Machine-learning estimates, not calculations

According to ML-predicted HSE06, P at a site normally held by O with F on the O sublattice as its nearest neighbour in monoclinic HfO2 in P21/c has a binding energy at E_F = the host's own trapped hole's level of -1.3 eV.